Machine-learning estimates, not calculations

[ML-r2SCAN] SiC [F-43m], Ru migration by the interstitial mechanism, 3C, charge +3: energy barrier for diffusion (excluding formation) = 2.79 eV
[ML-predicted HSE06] c-Si, interstitial Co directly beside the Fe_i defect (remark: shallow levels aren't counted): +1/0 charge-state transition energy above the VBM = 1.02 eV
[estimated HSE06] polar orthorhombic HfO2, nearest-neighbor pair of a nickel atom at an interstitial site and an arsenic atom occupying a hafnium site: fixed-charge binding energy for As_Hf(+1) + Ni_i(+1) → As_Hf–Ni_i(+2) = 0.48 eV
[estimated HSE06] monoclinic ZrO2, Cl-on-O substitution immediately neighbouring substitutional S on the O site: complex binding energy, Cl_O(+1) + S_O(+6) → Cl_O–S_O(+7) = -0.27 eV